Calculated results with some random noise added

According to approximate HSE06, a pair made of the oxygen vacancy and a niobium-for-hafnium substitution in monoclinic HfO₂ has an ε(+1/0) − Ev of 3.89 eV.